Surrogate-model predictions for materials that may not exist.

| Compound | Space group | System | Functional | Remark | Result |
|---|---|---|---|---|---|
| a-Ge₀.₂As₀.₅₈S₀.₂₂ | - | - | ML-r2SCAN+rVV10 | a learned potential made the glass | per-atom formation energy 0.01 eV atom⁻¹ |
| In4SnSe2S6 | Cm | - | ML-r²SCAN | - | elastic shear modulus 22.4 GPa |
| Al3In4GaS12 | Pm | - | ML-r²SCAN | - | elastic shear modulus 20.5 GPa |
| TlF3 | Cmcm | - | ML-r²SCAN | - | r2SCAN electronic dielectric constant 3.12 |
| Cu3RhPt2 | Cmmm | (010) surface | ML-r²SCAN | - | H adsorption energy (r2SCAN) -0.63 eV |
| monoclinic CaSc₂Te₄ | #10 | neutral vacancy on the tellurium sublattice, in the tellurium-rich limit | ML-r²SCAN | - | formation energy 3.31 eV |
| trigonal V₃Cr₃GaNi₂₄Ge | #149 | - | ML-r²SCAN | - | estimated bandgap energy 0.00 eV |
| Zn18Cu9Pd2Au | I4/mmm | - | ML-r²SCAN | - | ħω_p 6.53 eV |
| tetragonal BaB₂C₂ | #140 | - | ML-r²SCAN | - | elastic shear modulus 75 GPa |
| orthorhombic ZnSeO₄ | #62 | nitrogen dopant on an oxygen site | ML-HSE06 | further charges may be stable | ε(0/+1) − E_v 1.43 eV |
| GeS monolayer/Ag(100) interface | - | - | ML-r2SCAN+rVV10 with HSE06 band edges | this method failed a lab check | Schottky barrier height for electrons 0.78 eV |
| amorphous Si90Sr10 oxynitride with 13% N | - | - | ML-r²SCAN | a learned potential made the glass | estimated band gap (tail states included) 3.76 eV |
| YAl0.5In0.5O3/LaGa0.25Sc0.75O3 on SrSnO3(001) | - | - | an ML model of a dielectric-dependent hybrid+SOC | this method failed a lab check | CBO (LaGa₀.₂₅Sc₀.₇₅O₃ − YAl₀.₅In₀.₅O₃) 0.47 eV |
| amorphous Mg62Sb38 oxide | - | - | an ML model of a learned potential | - | density (d) 3.98 g/cc |
| a-Al₀.₈₄Ti₀.₁₆O₁.₅₈ | - | - | ML-r2SCAN with HSE06's shift | a learned potential made the glass; this method failed a lab check | estimated Tauc gap 4.34 eV |
| triclinic Y₃Zr₁₀RePd₅ | #2 | - | ML-r²SCAN | - | elastic shear modulus 33.7 GPa |